Q: What does ML-HSE give for F at the O position ($\mathrm{F_{O}}$) in dysprosium sesquioxide (Dy$_{2}$O$_{3}$) (Ia$\bar{3}$) (remark: further charges may be stable; 4f levels left out)?
A: The transition level above valence band (+1/0) is 5.01 eV.

Q: What does ML-HSE give for a Te antisite on the Be site ($\mathrm{Te_{Be}}$) in MgBeTe$_{2}$ (I$\bar{4}$2d) (remark: further charges may be stable)?
A: The transition level above valence band (+1/0) is 0.75 eV.

Q: What does ML-r2SCAN with HSE06 band edges give for Li on Ga's site in Ag2GaAlS4 (I-4) (remark: further charges may be stable)?
A: The transition level above valence band (+1/0) is 0.33 eV.

Q: What does ML-HSE give for Ru at the O position ($\mathrm{Ru_{O}}$) in indium digermanate (In$_{2}$Ge$_{2}$O$_{7}$) (Fd$\bar{3}$m) (remark: further charges may be stable)?
A: The transition level above valence band (+1/0) is 2.64 eV.

Q: What does ML-HSE give for Cl at the Te position ($\mathrm{Cl_{Te}}$) in cadmium(II) telluride (CdTe) (P6$_{3}$mc) (remark: further charges may be stable)?
A: The transition level above valence band (+1/0) is 1.59 eV.

Task: estimate the ML-r2SCAN+rVV10 with HSE06 band edges result for an O vacancy ($\mathrm{V_{O}}$) in Ti$_{2}$TeO$_{6}$ (C2) (remark: further charges may be stable).
Answer: transition level above valence band (+1/0) 2.63 eV

Task: estimate the ML-r2SCAN with HSE06 band edges result for a Li vacancy ($\mathrm{V_{Li}}$) in LiSr$_{2}$Mg$_{2}$ScN$_{4}$ (P2$_{1}$/m) (remark: further charges may be stable).
Answer: transition level above valence band (+1/0) 0.21 eV

Task: estimate the ML-HSE result for Cl at the O position ($\mathrm{Cl_{O}}$) in Ca$_{2}$MgO$_{3}$ (P$\bar{3}$m1) (remark: further charges may be stable).
Answer: transition level above valence band (+1/0) 5.70 eV

Q: What does ML-HSE give for Ga at the Zn position ($\mathrm{Ga_{Zn}}$) in ordered Cd$_{0.25}$Zn$_{0.75}$Se (P$\bar{4}$3m) (remark: further charges may be stable)?
A: The transition level above valence band (+1/0) is 2.11 eV.

Task: estimate the ML-r2SCAN with HSE06 band edges result for vanadium at the W position in Ba$_{3}$W$_{2}$O$_{9}$ (R$\bar{3}$c) (remark: further charges may be stable).
Answer: transition level above valence band (+1/0) 1.15 eV

Task: estimate the ML-DD-RSH-CAM result for La on Hg's site in Ag2HgSnTe3S (Cm) (remark: further charges may be stable).
Answer: transition level above valence band (+1/0) 0.63 eV

Task: estimate the ML-DD-RSH-CAM result for an O vacancy ($\mathrm{V_{O}}$) in lanthanum oxysulphide (La$_{2}$O$_{2}$S) (P$\bar{3}$m1) (remark: further charges may be stable).
Answer: transition level above valence band (+1/0) 3.75 eV